According to ML-r²SCAN, the HgSeAs (010) surface (#33) has a γ_surf of 0.2 J/m².
At the ML-r2SCAN+rVV10 level, amorphous Si52Hf34Al14 oxide (remark: a learned potential made the glass) shows an energy of formation ΔE_f of -3.2 eV per atom.
At the ML-r2SCAN with HSE06 band edges level, a TiNi/InP (001) stack (remark: this method failed a lab check) shows an n-type barrier height of 0.3 eV.
According to ML-r2SCAN+rVV10, In42Se23Te35 glass (remark: a learned potential made the glass) has an elastic modulus (E) of 30 GPa.
At the ML-r2SCAN+rVV10 level, Ca3Bi2Te6 (#166) shows a Tr(κ_L)/3 of the isotopically pure material at room temperature (BTE, r2SCAN functional) of 1.9 W m⁻¹ K⁻¹.
At the ML-HSE06 level, In3YSn2O9 (#99) shows an estimated bandgap of 0.1 eV.
At the ML-r2SCAN+rVV10 level, C4BrCl3F4 (#12) shows a conduction-band effective mass of 3 m_e.
At the ML-HSE06 level, H on S's site in HgCd3S4 (P-43m) (remark: further charges may be stable) shows an ε(+1/0) − E_v of 1.6 eV.